Estimates for ideal, clean interfaces

When ZrO2(111) (baddeleyite type) covered by Ca(111) is calculated with ML-r2SCAN+rVV10 (remark: this method failed a lab check: a work of adhesion's change between two substrates), the work of separation is 1.44 J/m². When a HgPo(110)/LaNi2(111) junction is calculated with ML-r2SCAN+rVV10, the work of separation is 2.34 J/m². We ran ML-r2SCAN+rVV10 on an YZn(100)/SrHfO3(101) junction (remark: this method failed a lab check: work of separation) and found that its work of separation is 1.58 J/m². We ran ML-r2SCAN+rVV10 on I41md NbP(001) on P4/mbm YB4(001) and found that its work of separation is 4.22 J/m². When a CsPbCl3(100)/Th2N2Te(102) junction is calculated with ML-r2SCAN+rVV10, the work of separation is 0.88 J/m². When Pm-3m PaIr3(100) on I4/mmm SnF4(001) is calculated with ML-r2SCAN+rVV10 (remark: this method failed a lab check: work of separation), the work of separation is 1.75 J/m². We ran ML-r2SCAN+rVV10 on Au(001) on Ga2O3(11−20) (corundum structure) (remark: this method failed a lab check: a work of adhesion's change between two substrates) and found that its work of separation is 0.88 J/m². When N-terminated antiperovskite-type Ti3AlN(001) covered by Rh(001) is calculated with ML-r2SCAN+rVV10 (remark: this method has passed no lab check, and failed one on pairs that react), the work of separation is 4.73 J/m².